Q: What does ML-DD-RSH-CAM give for F on Al's site in AgAl2F7 (Imma) (remark: further charges may be stable)?
A: The (+1/0) defect level above the top of the valence band is 2.39 eV.

Q: What does ML-DFT-r2SCAN give for Nb4CuSi3 (No. 123)?
A: The bulk modulus B is 195 GPa.

Task: estimate the ML-DFT-r2SCAN result for Ti7Al3Sb10 (No. 194).
Answer: bulk modulus B 88 GPa

Q: What does ML-DFT-r2SCAN give for Ca2YZn3 (No. 123)?
A: The Drude plasma energy ħΩ_p is 4.61 eV.